Properties predicted by machine learning for possibly hypothetical materials:

ML-r²SCAN run on Mg₃PdIr [Cmcm, orthorhombic] finished: mean ε2 over 800–2500 nm (interband only, no Drude term) = 37
ML-r²SCAN run on Mg₁₅Os₈Ru₄Rh₃ [Cm, monoclinic] finished: mean ε2 over 800–2500 nm (interband only, no Drude term) = 34
ML-r²SCAN run on YAu4Ge [Pmma] finished: mean ε2 over 800–2500 nm (interband only, no Drude term) = 44
ML-r²SCAN run on La₂NiAsPS₂ [P6̄m2, hexagonal] finished: mean ε2 over 800–2500 nm (interband only, no Drude term) = 9
ML-r²SCAN run on Ca₆Cu₃SnPd₂ [P4/mmm, tetragonal] finished: mean ε2 over 800–2500 nm (interband only, no Drude term) = 33
ML-r²SCAN run on BeNi₃ [Pmm2, orthorhombic] finished: mean ε2 over 800–2500 nm (interband only, no Drude term) = 46
ML-r²SCAN run on Au₈Tl₂Bi [P1̄, triclinic] finished: mean ε2 over 800–2500 nm (interband only, no Drude term) = 56
ML-r²SCAN run on Pt₂AgGa [P4/mmm, tetragonal] finished: mean ε2 over 800–2500 nm (interband only, no Drude term) = 28
ML-r²SCAN run on TiNiZn [P-62m] finished: mean ε2 over 800–2500 nm (interband only, no Drude term) = 35
ML-r²SCAN run on Mg₄Sc₆Al₃Zn₉Pd₁₀ [P4̄m2, tetragonal] finished: mean ε2 over 800–2500 nm (interband only, no Drude term) = 46
ML-r²SCAN run on Sr₂Pd₄AgFe₃ [Cm, monoclinic] finished: mean ε2 over 800–2500 nm (interband only, no Drude term) = 33
ML-r²SCAN run on Ca₃Y₃Ni₄Rh₈ [F4̄3m, cubic] finished: mean ε2 over 800–2500 nm (interband only, no Drude term) = 53
ML-r²SCAN run on Mg₃Ir₄La₄ [Immm, orthorhombic] finished: mean ε2 over 800–2500 nm (interband only, no Drude term) = 36
ML-r²SCAN run on CuNiGe [P6̄2m, hexagonal] finished: mean ε2 over 800–2500 nm (interband only, no Drude term) = 35
ML-r²SCAN run on Y2AlIr5RuRh [P4/mbm] finished: mean ε2 over 800–2500 nm (interband only, no Drude term) = 56
ML-r²SCAN run on Nb16GeAs3C8S4 [P-6m2] finished: mean ε2 over 800–2500 nm (interband only, no Drude term) = 44
ML-r²SCAN+rVV10 run on TiSe [P2₁/m, monoclinic] finished: mean ε2 over 800–2500 nm (interband only, no Drude term) = 24
ML-r²SCAN run on CdNiCu₂ [P4/mmm, tetragonal] finished: mean ε2 over 800–2500 nm (interband only, no Drude term) = 29
ML-r²SCAN run on Mg7Ta2Ga7Ag7Au8 [Cmmm] finished: mean ε2 over 800–2500 nm (interband only, no Drude term) = 55
ML-r²SCAN run on Ca₂Hg₄As₃Sb [P4̄m2, tetragonal] finished: mean ε2 over 800–2500 nm (interband only, no Drude term) = 10
ML-r²SCAN run on Ag5STe4 [I4/m] finished: mean ε2 over 800–2500 nm (interband only, no Drude term) = 26
ML-r²SCAN run on Zr₈PtN₄ [R3̄m, rhombohedral] finished: mean ε2 over 800–2500 nm (interband only, no Drude term) = 39
ML-r²SCAN run on Rh₅Ge₆Ga [Immm, orthorhombic] finished: mean ε2 over 800–2500 nm (interband only, no Drude term) = 26
ML-r²SCAN run on CaMgIn₆ [P6̄m2, hexagonal] finished: mean ε2 over 800–2500 nm (interband only, no Drude term) = 80
ML-r²SCAN run on Ca2ThMg5 [I4/mmm] finished: mean ε2 over 800–2500 nm (interband only, no Drude term) = 44
ML-r²SCAN run on Sr3La3Mg2In3Au [Immm] finished: mean ε2 over 800–2500 nm (interband only, no Drude term) = 33
ML-r²SCAN+rVV10 run on Pr₂Au₂Bi [P4/mbm, tetragonal] finished: mean ε2 over 800–2500 nm (interband only, no Drude term) = 36
ML-r²SCAN run on Ti₂WRh₉ [R3m, rhombohedral] finished: mean ε2 over 800–2500 nm (interband only, no Drude term) = 43
ML-r²SCAN run on Ti₄Sn₂CO [Cm, monoclinic] finished: mean ε2 over 800–2500 nm (interband only, no Drude term) = 33
ML-r²SCAN run on Sc₄GeAlC₂ [P6̄m2, hexagonal] finished: mean ε2 over 800–2500 nm (interband only, no Drude term) = 17
ML-r²SCAN+rVV10 run on Sc₃AlInBi₃Se₈ [F4̄3m, cubic] finished: mean ε2 over 800–2500 nm (interband only, no Drude term) = 7
ML-r²SCAN+rVV10 run on NdBeAs2 [Fmm2] finished: mean ε2 over 800–2500 nm (interband only, no Drude term) = 9